Machine-learning estimates, not calculations

| Formula | Theory | Remark | Work of separation [J/m²] |
|---|---|---|---|
| cobalt (110) [Fm-3m]/niobium gallium carbide (0001) [P63/mmc] junction | ML-predicted r2SCAN+rVV10 | - | 4.72 |
| cobalt (0001) [P63/mmc]/ScPd3 (100) [Pm-3m] junction | ML-predicted r2SCAN+rVV10 | - | 3.6 |
| I4/mmm TiAl3(001) on I-42d CuAlTe2(001) | ML-predicted r2SCAN+rVV10 | this method failed a lab check: work of separation | 1.79 |
| MgRh2O4 (110) [Fd-3m]/KDyS2 (10-14) [R-3m] junction | ML-predicted r2SCAN+rVV10 | - | 1.64 |
| Pnma TlAgTe(001) on P42/mnm SnO2(101) | ML-predicted r2SCAN+rVV10 | - | 0.88 |
| barium nickelate (10-10) [P63/mmc]/tantalum pentoxide (100) [C2/c] junction | ML-predicted r2SCAN+rVV10 | - | 0.92 |
| Pm-3m TmIn3(110) on Fd-3m LaNi2(111) | ML-predicted r2SCAN+rVV10 | - | 2.45 |
| barium titanate (11-20) [R3m]/Mg2NF (101) [I41/amd] junction | ML-predicted r2SCAN+rVV10 | - | 1.09 |
| NdMg2 (111) [Fd-3m]/cobalt (0001) [P63/mmc] junction | ML-predicted r2SCAN+rVV10 | - | 2.98 |
| titanium monosilicide (110) [Pnma]/dicobalt silicide (001) [Pnma] junction | ML-predicted r2SCAN+rVV10 | - | 4.22 |
| P6/mmm MgB2(10-11) on P-3m1 TiTe2(0001) | ML-predicted r2SCAN+rVV10 | - | 0.78 |
| lithium (100) [Im-3m]/Sm2O2Te (102) [I4/mmm] junction | ML-predicted r2SCAN+rVV10 | this method failed a lab check: work of separation | 1.17 |
| nickel carbide (01-12) [R-3c]/radium (110) [Im-3m] junction | ML-predicted r2SCAN+rVV10 | - | 2.1 |
| I-42d CuAlS2(101) on P63mc BeO(10-10) | ML-predicted r2SCAN+rVV10 | - | 0.47 |
| tantalum nitride (10-10) [P-6m2]/AlInP2 (001) [P-4m2] [zincblende (100)] junction | ML-predicted r2SCAN+rVV10 | this method failed a lab check: work of separation | 0.68 |
| dimolybdenum boride (211) [I4/mcm]/hafnium disulfide (0001) [P-3m1] junction | ML-predicted r2SCAN+rVV10 | this method failed a lab check: work of separation | 1.23 |
| copper monotelluride (001) [Pmmn]/lithium hexafluorozirconate (20-21) [P-31m] junction | ML-predicted r2SCAN+rVV10 | this method failed a lab check: work of separation | 0.14 |
| I4/mmm ZrAl3(101) on P4/mmm CoPt(101) | ML-predicted r2SCAN+rVV10 | - | 3.65 |
| gallium (001) [Cmce]/cesium hydride (100) [Fm-3m] junction | ML-predicted r2SCAN+rVV10 | this method failed a lab check: work of separation | 0.69 |
| tantalum nitride (10-11) [P-6m2]/lithium bromide (100) [Fm-3m] junction | ML-predicted r2SCAN+rVV10 | this method failed a lab check: work of separation | 0.99 |
| KSmS2 (10-14) [R-3m]/lanthanum yttrium oxide (001) [Pnma] junction | ML-predicted r2SCAN+rVV10 | - | 0.94 |
| NbGa3 (101) [I4/mmm]/BaAg5 (11-21) [P6/mmm] junction | ML-predicted r2SCAN+rVV10 | - | 1.96 |
| yttrium scandate (001) [Pnma]/calcium stannate (001) [Pnma] junction | ML-predicted r2SCAN+rVV10 | - | 3.52 |
| MnIr (110) [P4/mmm]/red lead (100) [Pbam] junction | ML-predicted r2SCAN+rVV10 | this method failed a lab check: work of separation | 2.52 |
| TbZn (100) [Pm-3m]/trimolybdenum silicide (100) [Pm-3n] junction | ML-predicted r2SCAN+rVV10 | - | 4.02 |
| dirhodium phosphide (111) [Fm-3m]/barium selenide (100) [Fm-3m] junction | ML-predicted r2SCAN+rVV10 | this method failed a lab check: work of separation | 1.06 |
| I41/amd Sn(110) on R-3m RbHoS2(11-20) | ML-predicted r2SCAN+rVV10 | this method failed a lab check: work of separation | 0.66 |
| VTc (100) [Pm-3m]/molybdenum dioxide (001) [P42/mnm] junction | ML-predicted r2SCAN+rVV10 | - | 3.86 |
| TmAu (100) [Pm-3m]/titanium monoboride (101) [Pnma] junction | ML-predicted r2SCAN+rVV10 | - | 3.57 |
| cerium (111) deposited on B-ended aluminium diboride-type tantalum diboride (0001) | ML-predicted r2SCAN+rVV10 | this method has passed no lab check, and failed one on pairs that react | 4.81 |
| hafnium disilicide (001) [Cmcm]/gadolinium niobate (010) [C2/c] junction | ML-predicted r2SCAN+rVV10 | this method failed a lab check: work of separation | 1.28 |
| Cmcm HfSi2(010) on Pm-3m TiRu(111) | ML-predicted r2SCAN+rVV10 | - | 5.28 |